# A fitted model's guesses for materials that may not exist (not calculations)

According to ML-r2SCAN+rVV10, melt-quenched amorphous Sb14Al18Se68 (remark: a learned potential made the glass) has a volumetric mass density of 4.46 g/cm^3.

At the ML-r2SCAN+rVV10 level, amorphous Te16Ga28Se56 (remark: a learned potential made the glass) shows a volumetric mass density of 4.81 g/cm^3.

According to ML-r²SCAN, amorphous Al51Cu37P12 (remark: a learned potential made the glass) has a volumetric mass density of 4.65 g/cm^3.

At the ML-r2SCAN+rVV10 level, melt-quenched amorphous 48GeO2-24SiO2-14TiO2-14ZrO2 (mol%) (remark: a learned potential made the glass) shows a volumetric mass density of 3.52 g/cm^3.